Surrogate-model predictions

1. I4/mcm Ir3Si(101)/P-6m2 MoC(10-10): surrogate r2SCAN+rVV10 work per unit area to separate the interface into two free surfaces 4.3 J/m²
2. I-43d Sc4C3(110) on Pm-3m K3OI(110): surrogate r2SCAN+rVV10 work per unit area to separate the interface into two free surfaces 1.2 J/m²